Approximate values from a learned model for real and hypothetical materials (not first-principles results):

ML-r2SCAN+U+rVV10 gives KMoCl₆ (space group Cm) a mean electron mass of 3.6 electron masses.
ML-r2SCAN+rVV10 gives non-crystalline 62.1SiO₂–24.8La₂O₃–13.1Al₂O₃ (mol%) (remark: a learned potential made the glass) a density of 4.16 g/cm³.
ML-r2SCAN gives Sc5Al4Zn5Ni3 (space group Imm2) a plasma frequency of 3.22 eV.
ML-r2SCAN+rVV10 gives non-crystalline In₁₅K₁₀S₇₅ (remark: a learned potential made the glass) a formation energy of -0.36 eV/atom.
ML-HSE06 on a learned potential's paths predicts that Ni diffusion via vacancies in NiSnO₃ (space group R3̄) (ion charge: 2, path: the easiest) has a migration barrier of 1.99 eV.
ML-r2SCAN gives the (211) surface of Ta2Be3As8O26 (space group P42/mnm) a surface energy of 0.56 J/m².
ML-r2SCAN and r2SCAN+rVV10 gives Dy₂Se₃ (space group Pnma) a static permittivity of 18.6.
ML-r2SCAN predicts that Na₃CaH₅ (space group P4/mbm) has an electronic permittivity of 3.02.
ML-r2SCAN+rVV10 predicts that non-crystalline As₃₆Si₂₄Te₄₀ (remark: a learned potential made the glass) has a formation energy of 0.06 eV/atom.
ML-r2SCAN+rVV10 predicts that Cs₃NaTiCoI₉(010) (space group P2/c) has a surface energy of 0.20 J/m².
ML-HSE06 gives Ba₃AgCdO₆ (space group R3̄c) a predicted band gap of 0.06 eV.
ML-r2SCAN+rVV10 gives InY₂Bi₃ (space group P3̄m1) a plasma frequency of 3.04 eV.